ML estimates for materials that may not exist.

When Au3CaGa6Sr2Y [C222] is calculated with ML-r²SCAN, the SOC-corrected cohesive energy is 3.5 eV/atom.
We ran ML-r²SCAN on CuPdSe2 [C2/m] and found that its crystal density is 6.9 g/cm^3.
We ran ML-r²SCAN on Cu2Ni9PdZr6 [Im-3m] and found that its density of states at the Fermi level is 0.57 per eV per atom.
We ran ML-r²SCAN on LiO4Ti2 [I4_1/a] and found that its mean phonon frequency is 389 1/cm.
When In12SnSrTa3Zn3 [I4/mmm] is calculated with ML-r²SCAN, the D(EF) with spin-orbit interaction is 0.38 per eV per atom.
When C22H20N6NiIn4 [P-1] is calculated with ML-r2SCAN + spin-orbit coupling, the spin-splitting energy ΔE (VB) is 0.0 meV.
We ran ML-r²SCAN on Pu5Sb3Te [P63/mcm] and found that its predicted band gap with SOC is 0.0 eV.
When CaF6KRb2 [P4/mmm] is calculated with ML-r²SCAN, the density of states at the Fermi level is 0.8 per eV per atom.